Estimated by a model fitted to DFT

{"compound": "Bi(0001)/PbTi3O7(001)", "method": "ML-estimated r2SCAN+rVV10", "remark": "this method failed a lab check: work of separation", "work of separation [J/m²]": 0.43}
{"compound": "Mo(110)/RbLaSe2(10-14)", "method": "ML-estimated r2SCAN+rVV10", "remark": "this method failed a lab check: work of separation", "work of separation [J/m²]": 1.34}
{"compound": "P4/mmm BaNb4O6(100) on I-4 Cu2ZnGeTe4(001)", "method": "ML-estimated r2SCAN+rVV10", "remark": "this method failed a lab check: work of separation", "work of separation [J/m²]": 1.88}
{"compound": "Zr5Al3C(0001)/rhombohedral Al2O3(0001)", "method": "ML-estimated r2SCAN+rVV10", "remark": "this method failed a lab check: work of separation", "work of separation [J/m²]": 2.6}
{"compound": "Fm-3m Fe3Al(100) on Im-3m Ir3Ge7(100)", "method": "ML-estimated r2SCAN+rVV10", "work of separation [J/m²]": 3.32}
{"compound": "Co2MnGa(110)/La2BiO2(101)", "method": "ML-estimated r2SCAN+rVV10", "work of separation [J/m²]": 1.78}
{"compound": "Cmce P(010) on Fm-3m Mg2Si(110)", "method": "ML-estimated r2SCAN+rVV10", "work of separation [J/m²]": 0.79}
{"compound": "TiAlN2(001) [rock salt (100)]/MgGeP2(101)", "method": "ML-estimated r2SCAN+rVV10", "remark": "this method failed a lab check: work of separation", "work of separation [J/m²]": 1.36}
{"compound": "I4/m Nb4N5(100) on P4/mmm CuAu(001)", "method": "ML-estimated r2SCAN+rVV10", "work of separation [J/m²]": 2.44}